Machine-learning estimates for known or invented materials.

| formula | method | remark | result |
|---|---|---|---|
| glassy Si₀.₅₃Sc₀.₁₉Al₀.₁₇Y₀.₁₁Ox | ML-DFT (r2SCAN) | a learned potential made the glass | estimated gap with tail states 4.44 eV |
| glassy Ga–As–Se (7 at.% Ga, 37 at.% As and 56 at.% Se) | ML-r2SCAN+D3 | a learned potential made the glass | estimated gap without tail states 1.62 eV |
| glassy Ge–Sb–Se–S (45 at.% Ge, 27 at.% Sb, 24 at.% Se and 4 at.% S) | ML-hybrid DFT (HSE06) | a learned potential made the glass | estimated gap without tail states 1.40 eV |
| amorphous Si59Al24Sc17 oxynitride with 23% N | ML-hybrid DFT (HSE06) | a learned potential made the glass | estimated gap with tail states 4.44 eV |
| glassy Ge–Si–As–S (42 at.% Ge, 7 at.% Si, 14 at.% As and 37 at.% S) | ML-r2SCAN+D3 | a learned potential made the glass | estimated gap without tail states 1.46 eV |
| glassy Ga–Te–Se (12 at.% Ga, 71 at.% Te and 17 at.% Se) | ML-hybrid DFT (HSE06) | a learned potential made the glass | estimated gap without tail states 1.24 eV |
| glassy Ga–As–Sb–S (16 at.% Ga, 21 at.% As, 9 at.% Sb and 54 at.% S) | ML-hybrid DFT (HSE06) | a learned potential made the glass | estimated gap without tail states 2.32 eV |
| glassy Ge–Si–Se (27 at.% Ge, 13 at.% Si and 60 at.% Se) | ML-hybrid DFT (HSE06) | a learned potential made the glass | estimated gap without tail states 2.32 eV |
| glassy Si-Al-La-O-N (cation ratio Si:Al:La = 59:29:12, N/(N+O) = 0.36) | ML-DFT (r2SCAN) | a learned potential made the glass | estimated gap with tail states 3.25 eV |
| glassy Ge–Sb–S (17 at.% Ge, 39 at.% Sb and 44 at.% S) | ML-hybrid DFT (HSE06) | a learned potential made the glass | estimated gap without tail states 1.74 eV |
| amorphous Si70Al30 oxynitride with 7% N | ML-hybrid DFT (HSE06) | a learned potential made the glass | estimated gap with tail states 5.25 eV |
| glassy Ta₀.₆₆Mg₀.₂₈Si₀.₀₆Ox | ML-DFT (r2SCAN) | a learned potential made the glass | estimated gap with tail states 3.74 eV |